Surrogate-model predictions for known or invented materials:

formula  space group  functional  remark  result
bilayer LiC3NH4I  -  ML-r²SCAN+rVV10  this method failed a lab check  separation work 0.226 J/m^2
InxGa1−xAs (x = 0.25)/CdS interface, (110) orientation, at the in-plane lattice constant of InP  -  ML-HSE06+SOC  this method failed a lab check  ΔE_c (CdS relative to In0.25Ga0.75As) 0.09 eV
Ac1 S6 Ta1 Zr1  P312  ML-PBE0  without LO-TO splitting  highest optical phonon frequency at Γ 360 cm⁻¹
monolayer BiOI on Sc(10-10)  -  ML-r²SCAN+rVV10  -  unrelaxed separation energy per unit area 1.36 J/m^2